# Properties predicted by machine learning (not calculations)

C4H6N2O6 in P-1 by ML-PBE0 → energy of formation -0.69 eV per atom
AlGeO3 in P-31m by ML-r²SCAN+rVV10, without spin-orbit coupling, over all directions → mean electron mass 0.42 electron masses
iridium(111)/hafnium carbide (110) by ML-r²SCAN+rVV10 (remark: this method failed a lab check) → work of separation 5.10 J/m²
TiNi4IrO7 in Cmmm, (061) surface by ML-r2SCAN → work function 4.55 eV
LuTiO3 perovskite by ML-r²SCAN+U → energy of formation -3.59 eV per atom
Tb4Au2Zn3 in P2/m by ML-r2SCAN → bulk modulus 75 GPa
P63/mmc Ti2GaC(0001) on Cc Cu2SnS3(010) by ML-r²SCAN+rVV10 with HSE06 band edges (remark: this method failed a lab check) → electron barrier -0.17 eV
bilayer InSiSe3 by ML-r²SCAN+rVV10 (remark: this method failed a lab check) → work of separation 0.251 J/m²